Task: estimate the ML-r²SCAN+rVV10 with HSE06 band edges result for the Ag(111)/lithium niobate-structured LiTaO3(10−10) interface.
Answer: electron barrier 1.52 eV